1. tetragonal RbAgO(100)/cubic Tl₂PtCl₆(110) junction: ML-r²SCAN+rVV10 (remark: this method failed a lab check) ideal work of separation (W_sep) 0.40 J/m2
2. cubic Cr(100)/hexagonal Cd(0001) junction: ML-r²SCAN+rVV10 (remark: this method failed a lab check) ideal work of separation (W_sep) 1.84 J/m2
3. P63/mmc Cr2AlC(10-10) on I-42m Zr3GeO8(001): ML-r²SCAN+rVV10 (remark: this method failed a lab check) ideal work of separation (W_sep) 1.14 J/m2
4. cubic NdSb(100)/cubic BeSe(110) junction: ML-r²SCAN+rVV10 (remark: this method failed a lab check) ideal work of separation (W_sep) 0.30 J/m2
5. rhombohedral Al₂O₃(112̄3)/cubic ScNiBi(110) junction: ML-r²SCAN+rVV10 (remark: this method failed a lab check) ideal work of separation (W_sep) 1.63 J/m2
6. Fm-3m Li2Te(111) on I4/mmm SrO2(001): ML-r²SCAN+rVV10 (remark: this method failed a lab check) ideal work of separation (W_sep) 0.48 J/m2
7. cubic Pt(111)/orthorhombic Bi₂TeO₆(010) junction: ML-r²SCAN+rVV10 (remark: this method failed a lab check) ideal work of separation (W_sep) 1.70 J/m2
8. P63/mmc CaIn2P2(10-10) on R-3m RbNdSe2(0001): ML-r²SCAN+rVV10 (remark: this method failed a lab check) ideal work of separation (W_sep) 0.44 J/m2
9. monoclinic Sr₂Ru₃O₁₀(101̄)/trigonal Si₃N₄(101̄0) junction: ML-r²SCAN+rVV10 (remark: this method failed a lab check) ideal work of separation (W_sep) 2.71 J/m2
10. tetragonal Zr₂Si(101)/orthorhombic SnS(100) junction: ML-r²SCAN+rVV10 (remark: this method failed a lab check) ideal work of separation (W_sep) 1.86 J/m2
11. rhombohedral LaCuO₂(011̄2)/cubic TiN(100) junction: ML-r²SCAN+rVV10 (remark: this method failed a lab check) ideal work of separation (W_sep) 1.13 J/m2
12. cubic CaS(100)/tetragonal SnO₂(110) junction, fit 3: ML-r²SCAN+rVV10 (remark: this method failed a lab check) ideal work of separation (W_sep) 0.73 J/m2
13. tetragonal InGaP₂(001) [zincblende (100)]/orthorhombic K₂S₃(010) junction: ML-r²SCAN+rVV10 (remark: this method failed a lab check) ideal work of separation (W_sep) 0.75 J/m2
14. R-3m KHoS2(0001) on Pm-3m NiAl(110): ML-r²SCAN+rVV10 (remark: this method failed a lab check) ideal work of separation (W_sep) 0.34 J/m2
15. tetragonal Sn(100)/trigonal InSiTe₃(0001) junction: ML-r²SCAN+rVV10 (remark: this method failed a lab check) ideal work of separation (W_sep) 0.38 J/m2
16. I4/mmm TaNi2(001) on P6/mmm BaAg5(0001): ML-r²SCAN+rVV10 (remark: this method failed a lab check) ideal work of separation (W_sep) 2.74 J/m2